Formula, Space group, Case, Theory, Result
Zn₂Pb₃O₈ (112̄0) surface, P6₃mc, -, ML-r²SCAN, r2SCAN-calculated hydrogen adsorption energy ΔE_H -1.46 eV
Ni18ZrGa11Ge6, P-62m, (0001) surface, ML-RPBE, ΔE_H (RPBE) -0.53 eV
Cu3Ru4O12, Im-3, (110) surface, ML-RPBE, ΔE_Cl (RPBE) -0.16 eV
MgZrIrGa, P-3m1, (0001) surface, ML-r²SCAN, r2SCAN-calculated hydrogen adsorption energy ΔE_H -0.51 eV
TiC (100) surface, Fm3̄m, -, an ML model of the study of adsorption in HSE06 (starting from r2SCAN's structures), HSE06 ΔE_ads(H) -0.61 eV
ErRuGe, Pnma, (210) surface, ML-RPBE, energy of adsorption of CO (GGA-RPBE) -2.11 eV
NiAu₂As₂ (101) surface, P1̄, -, ML-RPBE, ΔE_S (RPBE) -0.03 eV
La₂YS₃ (101̄0) surface, P3̄m1, -, ML-RPBE, ΔE_H (RPBE) -0.61 eV
Nb₃Se₄ (134̄1) surface, R3̄, -, ML-RPBE, ΔE_H (RPBE) -0.10 eV
MoGaSn (101) surface, Pmmm, -, ML-r²SCAN, r2SCAN Ead(CO) -2.15 eV
Al₂₉Ta₃Ga₄ (0001) surface, P31m, -, an ML model of the study of adsorption in HSE06+D4 (starting from r2SCAN's structures), HSE06+D4 adsorption energy of hydrogen -0.04 eV
LaAu₃ (010) surface, Cmcm, -, an ML model of the study of adsorption in HSE06 (starting from r2SCAN's structures), HSE06 ΔE_ads(O) 0.55 eV